| crystal | theory | remark | VBM of the first layer relative to the second layer [eV] |
|---|---|---|---|
| junction between β-Al0.5Ga1.5O3 and β-Al0.5In0.25Ga1.25O3, (001) orientation, at the in-plane lattice constant of β-Al1.5Ga0.5O3 | an ML model of a dielectric-dependent hybrid + spin-orbit coupling | this method failed a lab check | -0.12 |
| junction between β-Al0.75In0.25GaO3 and β-Al1.5Ga0.5O3, (−201) orientation, at the in-plane lattice constant of β-Al1.25Ga0.75O3 | an ML model of a dielectric-dependent hybrid + spin-orbit coupling | this method failed a lab check | 0.53 |
| junction between La0.5Bi0.5Al0.75Sc0.25O3 and YGa0.75Lu0.25O3, (001) orientation, at the in-plane lattice constant of Na0.5Ag0.5NbO3 | an ML model of a dielectric-dependent hybrid + spin-orbit coupling | this method failed a lab check | 0.21 |
| junction between β-Al0.75Ga1.25O3 and β-Al1.5Ga0.5O3, (−201) orientation, at the in-plane lattice constant of β-AlGaO3 | an ML model of a dielectric-dependent hybrid + spin-orbit coupling | this method failed a lab check | 0.27 |
| junction between BaSnO3 and YSc0.5In0.5O3, (001) orientation, at the in-plane lattice constant of PrScO3 | an ML model of a dielectric-dependent hybrid + spin-orbit coupling | this method failed a lab check | -0.62 |
| junction between Ba0.5Pb0.5TiO3 and BaTiO3, (001) orientation, at the in-plane lattice constant of KTaO3 | an ML model of a dielectric-dependent hybrid + spin-orbit coupling | this method failed a lab check | 0.59 |
| junction between β-Al0.5In0.25Ga1.25O3 and β-AlIn0.5Ga0.5O3, (−201) orientation, at the in-plane lattice constant of β-Ga2O3 | an ML model of a dielectric-dependent hybrid + spin-orbit coupling | this method failed a lab check | -0.08 |
| Sr0.5Ca0.5TiO3/PbSnO3 on LaAl0.5Sc0.5O3(001) | an ML model of a dielectric-dependent hybrid + spin-orbit coupling | this method failed a lab check | -0.42 |
| junction between Sr0.5Pb0.5SnO3 and Ca0.5Pb0.5Sn0.25Ti0.75O3, (001) orientation, at the in-plane lattice constant of PbTiO3 | an ML model of a dielectric-dependent hybrid + spin-orbit coupling | this method failed a lab check | -0.51 |
| junction between K0.5Ag0.5TaO3 and NaTaO3, (001) orientation, at the in-plane lattice constant of Ba0.5Sr0.5TiO3 | an ML model of a dielectric-dependent hybrid + spin-orbit coupling | this method failed a lab check | 0.38 |
| junction between LaAl0.25In0.75O3 and LaAl0.5Sc0.5O3, (001) orientation, at the in-plane lattice constant of K0.5Ag0.5NbO3 | an ML model of a dielectric-dependent hybrid + spin-orbit coupling | this method failed a lab check | 0.25 |
| junction between NaSbO3 and LaAl0.5Lu0.5O3, (001) orientation, at the in-plane lattice constant of YGa0.75Lu0.25O3 | an ML model of a dielectric-dependent hybrid + spin-orbit coupling | this method failed a lab check | -1.11 |
| junction between LaYO3 and Y0.5Bi0.5ScO3, (001) orientation, at the in-plane lattice constant of SrTiO3 | an ML model of a dielectric-dependent hybrid + spin-orbit coupling | this method failed a lab check | -0.93 |
| junction between Y0.5Bi0.5Al0.75Sc0.25O3 and LaScO3, (001) orientation, at the in-plane lattice constant of KTaO3 | an ML model of a dielectric-dependent hybrid + spin-orbit coupling | this method failed a lab check | 0.70 |
| Sr0.5Ca0.5HfO3/BaTiO3 on KNbO3(001) | an ML model of a dielectric-dependent hybrid + spin-orbit coupling | this method failed a lab check | -0.80 |
| junction between La0.5Bi0.5Al0.5Sc0.5O3 and KNbO3, (001) orientation, at the in-plane lattice constant of K0.5Ag0.5NbO3 | an ML model of a dielectric-dependent hybrid + spin-orbit coupling | this method failed a lab check | 0.66 |
| junction between PbHf0.25Ti0.75O3 and SrZrO3, (001) orientation, at the in-plane lattice constant of BiAlO3 | an ML model of a dielectric-dependent hybrid + spin-orbit coupling | this method failed a lab check | 1.54 |
| Ba0.5Pb0.5Zr0.5Ge0.5O3/NaNbO3 on GdScO3(001) | an ML model of a dielectric-dependent hybrid + spin-orbit coupling | this method failed a lab check | 0.49 |
| junction between β-Al0.75In0.25GaO3 and β-AlGaO3, (−201) orientation, at the in-plane lattice constant of β-In0.25Ga1.75O3 | an ML model of a dielectric-dependent hybrid + spin-orbit coupling | this method failed a lab check | 0.18 |
| junction between PbHfO3 and K0.5Ag0.5Nb0.75Sb0.25O3, (001) orientation, at the in-plane lattice constant of AgTaO3 | an ML model of a dielectric-dependent hybrid + spin-orbit coupling | this method failed a lab check | 0.75 |
| junction between SrZr0.5Ti0.5O3 and NaSbO3, (001) orientation, at the in-plane lattice constant of NdGaO3 | an ML model of a dielectric-dependent hybrid + spin-orbit coupling | this method failed a lab check | 0.76 |
| junction between Ba0.5Ca0.5SnO3 and BaZrO3, (001) orientation, at the in-plane lattice constant of Ba0.5Ca0.5ZrO3 | an ML model of a dielectric-dependent hybrid + spin-orbit coupling | this method failed a lab check | -0.25 |
| junction between BaHf0.25Ti0.75O3 and KTaO3, (001) orientation, at the in-plane lattice constant of BaHf0.25Ti0.75O3 | an ML model of a dielectric-dependent hybrid + spin-orbit coupling | this method failed a lab check | 0.07 |
| junction between KTa0.75Nb0.25O3 and SrHfO3, (001) orientation, at the in-plane lattice constant of LaGa0.75Sc0.25O3 | an ML model of a dielectric-dependent hybrid + spin-orbit coupling | this method failed a lab check | 0.18 |